Approximate values: calculated results with some random noise added.

The binding energy (positive if they attract) (between neutral defects) that approximate HSE06 assigns to a B–K defect pair (B(Si)–Kᵢ) in alpha-quartz silicon dioxide (P3₂21) is about 6.62 eV.
For Si on Ga's site next to a vacancy of N in wurtzite GaN (P63mc), the approximate HSE06 binding energy (positive if they attract) (between neutral defects) is -0.8 eV.
Next is a Ta–Y defect pair (Ta(Hf)–Y(Hf)) in polar orthorhombic hafnium dioxide (Pca2₁), where approximate HSE06 puts the binding energy (positive if they attract) (between neutral defects) at about 4.23 eV.
Property: transition level above valence band (-1/-2); system: a vacancy of O next to a vacancy of O in monoclinic ZrO2 (P21/c); approximate PBE0 value: 5.45 eV.
The valence offset (film less substrate) for I-42d AgInTe2(110) on F-43m GaP(110), according to approximate r2SCAN+rVV10 with HSE06 band edges, is about 0.56 eV.
In the approximate r2SCAN+rVV10 with HSE06 band edges description of the MoSTe/PdSe₂ vdW heterojunction (remark: this method failed a lab check: barrier for holes), the hole barrier from the lower sheet into the upper is about -0.87 eV.
If approximate r²SCAN is used for P on Ge's site next to a vacancy of Si in zinc-blende SiGe (F-43m, an ordered alloy), the resulting transition level above valence band (+1/0) is -0.2 eV.
Within approximate HSE06 (Ansatz, on a learned potential's structure, mesh ang: 24), the segregation energy per defect for a Σ13(134) GB in W containing an interstitial H impurity in cavity 2 comes to about -1.19 eV.
For Al migration by the vacancy mechanism in Cu (Fm-3m, fcc, on Cu's site, paired with a vacancy of Cu), the activation energy of diffusion at the approximate r²SCAN level of theory is about 1.9 eV.
In the approximate r²SCAN description of In migration by the vacancy mechanism in TiO2 (P42/mnm, rutile, on Ti's site, paired with a vacancy of Ti, charge -5) (remark: The guest and the vacancy have formal charges of one sign, so they may repel, and be kept together only by the definition), the top of the highest hop in which the guest moves is 1.58 eV.
The approximate r²SCAN functional places the segregation energy (from the interior of In0.5Ga0.5As) for Sn in place of Al, Ga or In at the interface of In0.5Al0.5As on In0.5Ga0.5As(001) (0.72×10¹⁴ per cm²) at 0.05 eV.
When ScAl₃N₄(010) [Cm] [wurtzite (11-20)] grown on PtF₄(110) [Fdd2] is treated with approximate r2SCAN+rVV10 with HSE06 band edges, the conduction offset (film less substrate) is 1.37 eV.
[approximate r²SCAN] The lowest energy found relative to the nearest pair (charge 0, 4.5 Å apart) for a Cd–Sn defect pair (Cd(Ga)–Sn(Ga)) in gallium(III) nitride is about 0.12 eV.
In the approximate HSE06 description of a F–Zr defect pair (F(O)–Zr(Hf)) in ferroelectric orthorhombic hafnium dioxide, the binding energy (positive if they attract) (between neutral defects) is 0.77 eV.
Estimated upper bound on the migration barrier (in all three dimensions) for S migration by the vacancy mechanism in HfO2 (P21/c, monoclinic, on O's site, paired with a vacancy of O, charge 0) (approximate r²SCAN): about 3.26 eV.
Next is V(Ni)-mediated Mo(Ni) diffusion in nickel, where approximate r²SCAN puts the solute-vacancy binding energy (positive if they attract) at about 0.0 eV.
Within the approximate r²SCAN approximation, the energy relative to the main interface site (in place of Si, in the fifth atomic layer of Si) for Be substituting for Ge or Si at the Si₀.₅Ge₀.₅/Si(110) heterointerface (1.19×10¹⁴ cm⁻²) (remark: the alloy is an ordered stand-in) takes the value 0.56 eV.
